These calculated values have been blurred a little, so none is exact

Formula & Symmetry & System & Functional & Remark & Result \\
\hline
alpha-Al2O3 & - & one Hf atom in place of a host Al atom paired with an interstitial H atom at nearest-neighbour distance & approximate HSE06 & - & 0/-1 thermodynamic level (from VBM) 7.65 eV \\
HfO2 & Pca21 & substitutional Nb on the Hf sublattice diffusing with a Hf vacancy carrying total charge -3, polar orthorhombic & approximate HSE06 & The r2SCAN search in the smaller supercell gave a path whose top lies 0.3 eV above this path's highest saddle in that same cell & energy barrier for diffusion (excluding formation) (along [0 0 1]) 2.43 eV \\